These calculated values have been blurred a little, so none is exact

| Crystal | Symmetry | Case | Functional | Remark | Result |
|---|---|---|---|---|---|
| α-quartz GeO2 | #152 | N_O | approximate hybrid DFT (HSE06) | - | (0/1-) acceptor level above the valence band 3.88 eV |
| B1 MgO | - | Ga_Mg–V_Mg pair | approximate hybrid DFT (HSE06) | - | binding energy (energy released on pairing) for Ga_Mg^{•} + V_Mg^{×} -> (Ga_Mg–V_Mg)^{•} 0.81 eV |
| ferroelectric orthorhombic HfO2 | - | La_Hf–Si_Hf pair | approximate hybrid DFT (HSE06) | - | (0/1-) acceptor level above the valence band 1.48 eV |
| InGaZnO4 | P2/m | Sn on In's site next to a vacancy of Ga, an ordered alloy | approximate hybrid DFT (HSE06) | the host may rearrange around Sn_In–v_Ga(+1); the host may rearrange around v_Ga(0); v_Ga can rearrange into a lower defect | binding energy (energy released on pairing) for Sn_In^{•} + V_Ga^{×} -> (Sn_In–V_Ga)^{•} -0.23 eV |
| monoclinic ZrO2 | P21/c | Cl on O's site next to Mg on Zr's site | approximate hybrid DFT (HSE06) | the host may rearrange around Cl_O–Mg_Zr(+1) | (1+/1-) transition level above the valence band 1.62 eV |
| zinc-blende GaP | F-43m | Zn on Ga's site next to a vacancy of Ga | approximate hybrid DFT (HSE06) | the host may rearrange around Zn_Ga–v_Ga(-2); Zn_Ga–v_Ga can rearrange into a lower defect; v_Ga can rearrange into a lower defect | binding energy (energy released on pairing) for Fermi energy at mid-gap -0.4 eV |
| 2H-WSe2 | P63/mmc | Mo on W's site next to P on Se's site | approximate hybrid DFT (HSE06) | - | binding energy (energy released on pairing) for Fermi energy at the conduction band edge 0.07 eV |
| BN | P63/mmc | Mn migration by the interstitial mechanism, hexagonal, charge 0, unpaired electrons: 3 | approximate DFT (r2SCAN) | - | barrier to migration along the (0 0 1) plane 0.33 eV |